Ge51Se49 glass
functional: ML-r²SCAN+rVV10
remark: a learned potential made the glass
Young's modulus: 31.5 GPa

P54Y46 glass (2.324 g/cm3)
functional: ML-r²SCAN+rVV10
remark: a learned potential made the glass
Young's modulus: 83 GPa